Estimates for ideal, clean interfaces

When the interface between Pb(001) and 4H-structured SiC(10−10) is calculated with ML-predicted r2SCAN+rVV10 (remark: this method failed its lab check), the interfacial work of separation is 1.71 J/m².
We ran ML-predicted r2SCAN+rVV10 on cubic AuZn(111) deposited on cubic FeS2(100) (remark: this method failed a lab check: work of separation) and found that its interfacial work of separation is 1.19 J/m².
When the interface between Pd(001) and MoB2(01−12) is calculated with ML-predicted r2SCAN+rVV10 (remark: this method has passed no lab check, and failed one on pairs that react), the interfacial work of separation is 4.21 J/m².
When trigonal Co2AlSi2(0001) deposited on InSe(0001) (P-6m2) is calculated with ML-predicted r2SCAN+rVV10 (remark: this method failed a lab check: work of separation), the interfacial work of separation is 0.32 J/m².
When tetragonal W2B(001) deposited on orthorhombic Au2O3(010) is calculated with ML-predicted r2SCAN+rVV10 (remark: this method failed a lab check: work of separation), the interfacial work of separation is 6.51 J/m².
When cubic La(110) deposited on cubic TiIr3(110) is calculated with ML-predicted r2SCAN+rVV10, the interfacial work of separation is 4.46 J/m².
When cubic Ca(111) deposited on monoclinic Y2Si2O7(010) is calculated with ML-predicted r2SCAN+rVV10 (remark: this method failed a lab check: work of separation), the interfacial work of separation is 1.15 J/m².
When the interface between Sr(111) and Na2O(110) is calculated with ML-predicted r2SCAN+rVV10 (remark: this method failed a lab check: a work of adhesion's change between two substrates), the interfacial work of separation is 1.02 J/m².